Machine-learning estimates, not calculations

{"compound": "monoclinic HfO2", "space_group": "P21/c", "system": "Fe on Hf's site next to Fe on Hf's site", "method": "estimated HSE06", "binding energy ((Fe_Hf-Fe_Hf)²⁺ from Fe_Hf⁺ + Fe_Hf⁺, isolated defects minus complex) [eV]": -0.13}
{"compound": "SiC (silicon carbide)", "space_group": "P6_3mc, No. 186", "system": "Cd–vacancy pair moving on the Si sublattice, 4H, q=-3", "method": "surrogate r²SCAN", "migration barrier [eV]": 3.19}